ML estimates for known or invented materials (not calculations):

YZn(110) [Pm-3m] on top of ZrSe₂(0001) [P-3m1] by ML-r2SCAN+rVV10 with HSE06 band edges (remark: this method failed a lab check) => hole barrier height 0.70 eV
TaB(111) [Cmcm] on top of SmSF(001) [P4/nmm] by ML-r2SCAN+rVV10 with HSE06 band edges (remark: this method failed a lab check; 4f levels left out) => hole barrier height 2.25 eV
In(101) [I4/mmm] on top of InN(10-10) [P6₃mc] by ML-r2SCAN+rVV10 with HSE06 band edges (remark: this method failed a lab check) => hole barrier height 1.44 eV
ZrB₂(11-20) [P6/mmm] on top of Sr₂Nb₂O₇(010) [Cmc2₁] by ML-r2SCAN+rVV10 with HSE06 band edges (remark: this method failed a lab check) => hole barrier height 4.01 eV
PtGe₂(010) [Pnnm] on top of Bi₂Te₃(0001) [R-3m] by ML-r2SCAN+rVV10 with HSE06 band edges (remark: this method failed a lab check) => hole barrier height 0.93 eV
MoN(10-10) [P6₃mc] on top of Na₂Se(111) [Fm-3m] by ML-r2SCAN+rVV10 with HSE06 band edges (remark: this method failed a lab check) => hole barrier height 2.32 eV
InTe(111) [Fm-3m] on top of KBr(100) [Fm-3m] by ML-r2SCAN+rVV10 with HSE06 band edges (remark: this method failed a lab check) => hole barrier height 2.90 eV
Mo₂GaC(10-10) [P6₃/mmc] on top of TlAlF₄(001) [P4/mmm] by ML-r2SCAN+rVV10 with HSE06 band edges (remark: this method failed a lab check) => hole barrier height 3.45 eV
Ag(100) [Fm-3m] on top of Sb₂Te₃(0001) [R-3m] by ML-r2SCAN+rVV10 with HSE06 band edges (remark: this method failed a lab check) => hole barrier height 0.49 eV
BaPd(010) [Cmcm] on top of LaAlO₃(01-12) [R-3c] by ML-r2SCAN+rVV10 with HSE06 band edges (remark: this method failed a lab check) => hole barrier height 3.58 eV
ZrSi₂(010) [Cmcm] on top of GaTe(20-1) [C2/m] by ML-r2SCAN+rVV10 with HSE06 band edges (remark: this method failed a lab check) => hole barrier height 0.93 eV
MoTe₂(001) [P2₁/m] on top of Si₃N₄(10-10) [P6₃/m] by ML-r2SCAN+rVV10 with HSE06 band edges (remark: this method failed a lab check) => hole barrier height 1.62 eV
BaMoO₃(100) [Pm-3m] on top of PdSe(001) [P4₂/mbc] by ML-r2SCAN+rVV10 with HSE06 band edges (remark: this method failed a lab check) => hole barrier height 0.73 eV
LaRh(010) [Cmcm] on top of TiO₂(100) [P4₂/mnm] by ML-r2SCAN+rVV10 with HSE06 band edges (remark: this method failed a lab check) => hole barrier height 2.93 eV
NbP(001) [I4₁md] on top of NaBiO₃(0001) [R-3] by ML-r2SCAN+rVV10 with HSE06 band edges (remark: this method failed a lab check) => hole barrier height 3.40 eV
Ti₃Se₄(10-10) [P6₃/m] on top of WS₂(0001) [P6₃/mmc] by ML-r2SCAN+rVV10 with HSE06 band edges (remark: this method failed a lab check) => hole barrier height 1.08 eV
Pt(111) [Fm-3m] on top of SiO₂(110) [I-42d] by ML-r2SCAN+rVV10 with HSE06 band edges (remark: this method failed a lab check) => hole barrier height 3.83 eV
YP(100) [Fm-3m] on top of ZnTe(100) [F-43m], fit 2 by ML-r2SCAN+rVV10 with HSE06 band edges (remark: this method failed a lab check) => hole barrier height 0.31 eV
Ru(0001) [P6₃/mmc] on top of Si₂N₂O(110) [Cmc2₁] by ML-r2SCAN+rVV10 with HSE06 band edges (remark: this method failed a lab check) => hole barrier height 2.68 eV
TiN(100) [Fm-3m] on top of TbPO₄(100) [I4₁/amd] by ML-r2SCAN+rVV10 with HSE06 band edges (remark: this method failed a lab check; 4f levels left out) => hole barrier height 5.54 eV
V(100) [Im-3m] on top of KZnF₃(110) [Pm-3m] by ML-r2SCAN+rVV10 with HSE06 band edges (remark: this method failed a lab check) => hole barrier height 4.67 eV
Nb(110) [Im-3m] on top of Rb₂ZnCl₄(010) [Pnma] by ML-r2SCAN+rVV10 with HSE06 band edges (remark: this method failed a lab check) => hole barrier height 4.65 eV
ScAl₃(100) [Pm-3m] on top of KLuS₂(10-14) [R-3m], fit 2 by ML-r2SCAN+rVV10 with HSE06 band edges (remark: this method failed a lab check) => hole barrier height 2.53 eV
Fm-3m Ni(100) on P63/mmc TlInS2(0001) by ML-r2SCAN+rVV10 with HSE06 band edges (remark: this method failed a lab check) => hole barrier height 0.81 eV
Mo(110) [Im-3m] on top of BiOF(001) [P4/nmm] by ML-r2SCAN+rVV10 with HSE06 band edges (remark: this method failed a lab check) => hole barrier height 3.50 eV
ZrPtGe(101) [Pnma] on top of ZrCl₂(0001) [R3m] by ML-r2SCAN+rVV10 with HSE06 band edges (remark: this method failed a lab check) => hole barrier height 0.85 eV
Fd-3m YPt2(100) on Fm-3m PbS(100) by ML-r2SCAN+rVV10 with HSE06 band edges (remark: this method failed a lab check) => hole barrier height 0.50 eV
YIr₂(100) [Fd-3m] on top of SbI₃(01-12) [R-3] by ML-r2SCAN+rVV10 with HSE06 band edges (remark: this method failed a lab check) => hole barrier height 1.33 eV
TiTc(110) [Pm-3m] on top of CaSnO₃(001) [Pnma], fit 2 by ML-r2SCAN+rVV10 with HSE06 band edges (remark: this method failed a lab check) => hole barrier height 4.03 eV
TiAl₃(112) [I4/mmm] on top of Cu₂HgGeS₄(110) [I-42m] by ML-r2SCAN+rVV10 with HSE06 band edges (remark: this method failed a lab check) => hole barrier height 0.78 eV
P21/c MoO2(100) on F-43m SiGe(110) by ML-r2SCAN+rVV10 with HSE06 band edges (remark: this method failed a lab check) => hole barrier height 0.11 eV
CuAu(101) [P4/mmm] on top of SiS₂(010) [Ibam] by ML-r2SCAN+rVV10 with HSE06 band edges (remark: this method failed a lab check) => hole barrier height 2.72 eV